Estimates, from a fitted model

# ML-estimated energy of formation [eV per atom]; ML-estimated room-temperature thermal conductivity [W/(cm K)]; ML-estimated Debye temperature Θ_D [K]; ML-estimated highest phonon frequency [cm⁻¹]
K2AgInCl6: -1.61, 0.0065, 185, 308
In$_{0.9}$Y$_{0.1}$CoO$_{2.968}$: -1.68, 0.052, 491, 662
CaHfGeO$_{5}$ [C2/c]: -3.10, 0.038, 433, 870
ReH$_{4}$PS$_{4}$: -0.30, 0.023, 209, 2242
Rb$_{8}$CeHg$_{2}$Br$_{15}$: -1.74, 0.0040, 114, 193
H$_{2}$RuO$_{3}$: -1.02, 0.056, 472, 2107
Nb$_{3}$S$_{4}$: -1.23, 0.033, 349, 419
GdK₂Br₅: -2.12, 0.0078, 151, 187
K$_{3}$GaO$_{3}$: -1.91, 0.019, 311, 634
Au$_{5}$P$_{3}$: -0.03, 0.13, 174, 370
SrH$_{3}$: -0.45, 0.040, 395, 1633
MgGa2Te4: -0.60, 0.021, 194, 265
K$_{2}$ZnSiS$_{4}$: -1.27, 0.012, 253, 561
Sn2Pd5 [Pnma]: -0.56, 0.27, 265, 211
CsC: -0.02, 0.015, 123, 1692
SrInS2F: -2.10, 0.015, 277, 394
Mg2Cd3Se5: -1.01, 0.029, 201, 297
Mo1.07Mn0.93 [Pmma]: -0.01, 0.13, 414, 285
MgFe$_{2}$S$_{4}$: -0.83, 0.038, 337, 384
Cs$_{3}$FeF$_{6}$: -2.89, 0.011, 205, 484
KVO$_{2}$H$_{2}$: -1.54, 0.025, 418, 2070
Nd$_{3}$HS$_{5}$: -2.05, 0.013, 281, 835
chromium diarsenide: -0.22, 0.064, 431, 319
cesium tetrabromopalladate(II): -1.44, 0.0079, 110, 240
AgYbF$_{4}$: -3.19, 0.017, 281, 465
SrC: -0.17, 0.048, 240, 1214
K(CuTe)$_{2}$: -0.49, 0.08, 177, 187
Sr3LiGa6CoO14: -2.44, 0.020, 406, 870
Mn$_{2.7}$Fe$_{0.3}$N$_{1.95}$: -0.44, 0.10, 509, 645
Mo0.06Nb1.94F0.94: -1.23, 0.14, 344, 420
Ge3Ag: 0.09, 0.15, 258, 238
Ni$_{3}$P$_{2}$: -0.53, 0.20, 407, 430